A fitted model's guesses for possibly hypothetical materials:

With ML-DFT (r2SCAN), we obtain for fluorine in hexagonal close-packed cobalt at 400 K a segregation free energy at grain boundaries (ΔF_seg) of -1.16 eV. With ML-DFT (r2SCAN), we obtain for Rh2RuLaB (#123) a formation energy of -0.53 eV/atom. Calculations on a PdSn4 contact on c-BN(001) with ML-DFT (r2SCAN) yield an areal energy density of the interface of 4.60 J/m^2. With ML-DFT (r2SCAN), we obtain for Pt3IrLa2Si4 (#115) a formation energy of -1.17 eV/atom. With ML-DFT (r2SCAN), we obtain for La2CoCu2SiGe2 (P1) a shear elastic modulus of 52 GPa. With ML-HSE06 with spin–orbit coupling, we obtain for a GaSb/InxAl1−xSb (x = 0.0625) heterostructure, pseudomorphic on InP(110) (remark: this method failed a lab check) a band offset VBM(GaSb) − VBM(In0.0625Al0.9375Sb) of 0.39 eV. With ML-DFT (r2SCAN), we obtain for ReTlLiCl6 (#163) a formation energy of -1.24 eV/atom. Calculations on Al2CuO4 (#8) with ML-DFT (r2SCAN) yield a formation energy of -2.51 eV/atom. Calculations on SiO2/HfO2 (amorphous, oxide dipole layer with Lu/B = 75/25) with ML-DFT (r2SCAN) (remark: a learned potential made the glass; this method failed a lab check; the HfO2 is largely crystalline) yield a Vt shift of -0.204 V. Calculations on Tl2UF8 (I4/mmm) with ML-hybrid DFT (HSE06) yield a high-frequency dielectric constant of 2.72. With ML-r²SCAN on a learned potential's paths, we obtain for migration of the Mn vacancy in Mn3CaP2 (#12) (path: the easiest) a migration energy barrier of 1.15 eV. With ML-HSE06 on a learned potential's paths, we obtain for migration of the Al vacancy in Al4PN3 (#215) (ion charge: 3, path: the easiest) a migration energy barrier of 2.05 eV. Calculations on orthorhombic InS(010) covered by monoclinic In2Ge2O7(110) with ML-r²SCAN+rVV10 (remark: this method failed a lab check) yield an ideal work of separation of 1.20 J/m^2. With ML-DFT (r2SCAN), we obtain for Sr2H3F (#164) an effective hole mass of 0.45 m0. Calculations on Ni3PO5 (#11) with ML-r²SCAN+U yield an estimated E_gap of 1.52 eV. With ML-HSE06 with spin-orbit coupling where it matters, over all directions, we obtain for TiZr26O54 (#225) a me* of 1.67 m0. With ML-DFT (r2SCAN), we obtain for a CsSbTeSe(010) slab (#2) a specific surface energy of 0.11 J/m^2. Calculations on the (0001) surface of NaAlO2 (R-3m) (from the bulk band edges) with ML-hybrid DFT (HSE06) yield a VBM depth below vacuum of 3.18 eV. Calculations on Nb2Si (#164) with ML-DFT (r2SCAN) yield a bulk modulus of 192 GPa. With ML-DFT (r2SCAN), we obtain for amorphous Si40Ta15Se45 (remark: a learned potential made the glass) a zero-frequency dielectric constant of 10.5. Calculations on Ca2Si2Sb3P (C2) with ML-hybrid DFT (HSE06) yield a formation energy of -0.46 eV/atom. Calculations on an In0.375Ga0.625P0.5Sb0.5/AlAs1−xPx (x = 0.1875) heterostructure, pseudomorphic on Al0.75Ga0.25P(001) with ML-HSE06 with spin–orbit coupling (remark: this method failed a lab check) yield a band offset CBM(AlAs0.8125P0.1875) − CBM(In0.375Ga0.625P0.5Sb0.5) of -0.06 eV. Calculations on a Ni(111) coating on TiC(001) (rock salt structure) with ML-r²SCAN+rVV10 (remark: this method failed a lab check) yield an ideal work of separation of 3.44 J/m^2. With ML-DFT (r2SCAN), we obtain for an YV(011) slab (#51) a work function φ of 3.05 eV.